Rough figures, taken from calculations and perturbed at random

approximate HSE06 run on alpha-Al2O3 (space group R-3c), Hf in place of one Al atom next to a N atom occupying an O site finished: fixed-charge binding energy (q = +1) = 0.05 eV
approximate HSE06 run on monoclinic ZrO2, nearest-neighbor pair of an extra, interstitial O atom and Si substituting for Zr finished: fixed-charge binding energy (q = 0) = 0.55 eV
approximate HSE06 run on α-SnO (space group P4/nmm), one H atom in an interstitial position paired with one Y atom in place of a host Sn atom at nearest-neighbour distance finished: reaction energy gain for Y_Sn(+1) + H_i(+1) + 2 e⁻ → Y_Sn–H_i(0) = 1.67 eV
approximate HSE06 run on quartz (SiO2) (space group P3221), extra O atom between lattice sites directly beside interstitial O finished: reaction energy gain for O_i(0) + O_i(+1) → O_i–O_i(+1) = 1.91 eV
approximate HSE06 run on bixbyite Y2O3, first-neighbour pair formed by Ca at a site normally held by Y and Zr at a site normally held by Y finished: fixed-charge binding energy for Ca_Y(-1) + Zr_Y(+1) → Ca_Y–Zr_Y(0) = 0.57 eV
approximate HSE06 run on 4H-SiC (space group P63mc), first-neighbour pair formed by the F_C substitutional defect and the As_Si substitutional defect finished: binding energy (Fermi level at mid-gap) = 0.79 eV
approximate HSE06 run on β-Si3N4, C substituting for N and Mg substituting for Si side by side (remark: C_N–Mg_Si can rearrange into a lower defect) finished: binding energy (positive if they attract) (C_N(+1) + Mg_Si(-1) → C_N–Mg_Si(0)) = 1.28 eV
approximate HSE06 run on 2H-AlN, nearest-neighbor pair of a S atom occupying a N site and C in place of one N atom finished: fixed-charge binding energy for C_N(-1) + S_N(+1) → C_N–S_N(0) = 0.95 eV